Estimated by a model fitted to DFT

β-Si3N4, Mn on the Si sublattice next to an empty Si lattice site
functional: estimated HSE06
remark: shallow levels aren't counted
CBM-referenced depth of ε(+1/0): 5.36 eV

zinc-blende GaAs [F-43m], interstitial Fe next to interstitial H
functional: ML-HSE06
remark: shallow levels aren't counted
charge transition level (0/-1) below the conduction band minimum: 0.07 eV

α-Al2O3, substitutional Ga on the O site in the first coordination shell of Cl substituting for O
functional: ML-predicted HSE06
remark: shallow levels aren't counted
-1/-3 thermodynamic level below the CBM: 0.06 eV

sinoite (Si2N2O), complex of Lu in place of one Si atom and an extra, interstitial Cr atom
functional: ML-HSE06
remark: shallow levels aren't counted
+1/0 transition level relative to the CBM (downward): 4.5 eV

alpha-GaN, Cl_N-Si_Ga pair
functional: estimated HSE06
remark: shallow levels aren't counted
E_C − ε(+3/+1): 0.9 eV

SiGe, ordered as zinc blende (the real alloy is random), nearest-neighbour configuration of one K atom in place of a host Ge atom and the In-on-Si substitution
functional: ML-estimated HSE06
remark: shallow levels aren't counted
CBM-referenced depth of ε(-1/-2): 0.29 eV

monoclinic HfO2 [P21/c], Sn_Hf substitution beside oxygen replacing a hafnium atom
functional: estimated HSE06
remark: shallow levels aren't counted
E_C − ε(+1/0): 4.31 eV

Si-I, Fe atom at an interstitial site beside Se substituting for Si
functional: surrogate HSE06
remark: shallow levels aren't counted
CBM-referenced depth of ε(+1/0): 0.38 eV

wurtzite BeO, substitutional C on the O site directly beside the Mo_Be substitutional defect
functional: ML-predicted HSE06
remark: shallow levels aren't counted
depth of the +5/+4 level below the CBM: 9.2 eV

HfSiO4 [I41/amd], Sc on Si's site next to a vacancy of Si
functional: estimated HSE06
remark: shallow levels aren't counted
-2/-5 transition level relative to the CBM (downward): 3.82 eV

rutile SnO2, complex of a single P atom replacing Sn and In substituting for Sn at nearest-neighbour separation
functional: ML-predicted HSE06
remark: shallow levels aren't counted
transition level below conduction band (+1/0): 2.36 eV

rhombohedral LaAlO3 [R-3c], Cd_Al-V_La complex
functional: ML-estimated HSE06
remark: shallow levels aren't counted
transition level below conduction band (0/-1): 4.67 eV

cubic diamond (carbon), complex formed by substitutional Au and substitutional vanadium
functional: estimated DFT-HSE06
remark: shallow levels aren't counted
charge-state transition level (2−/1−) under the CBM: 0.9 eV

MgO [Fm-3m], K_Mg substitutional defect as a nearest neighbour of one K atom in an interstitial position
functional: ML-HSE06
remark: shallow levels aren't counted
ε(+1/0) measured down from the conduction band edge: 6.1 eV

HfZrO4 [Pc], Sb_Zr substitution paired with a Sr_Hf substitution, an ordered alloy
functional: estimated HSE06
remark: shallow levels aren't counted
charge transition level (-1/-3) below the conduction band minimum: 1.38 eV

quartz-type GeO2, complex of substitutional phosphorus on the germanium sublattice and substitutional antimony on the germanium sublattice
functional: surrogate HSE06
remark: shallow levels aren't counted
charge transition level (+2/+1) below the conduction band minimum: 1.84 eV